Surrogate-model predictions

A Fe–K defect pair (Fe_Ga–K_Ga) in gallium mononitride (GaN) was studied in ML-predicted HSE06 (remark: shallow levels aren't counted), where its ε(+/0) − Ev equals 0.43 eV.